Estimates, from a fitted model

Each compound, then its ML-estimated Debye temperature [K]
lanthanum thallium phosphide (LaTl₂P₂): 199
MnGeS₃: 262
BaTe₂As₂: 176
ZnGeSe₂: 218
bismuth tin selenide (Bi₄Sn₇Se₁₃): 178
niobium bismuth cobalt antimonide (Nb₀.₇₃₆Bi₀.₀₆₄CoSb): 361
ZnGeSb₂: 259
neodymium cobalt nickel arsenide (NdCo₁.₆₉₂₉Ni₀.₀₁₇₁As₂): 307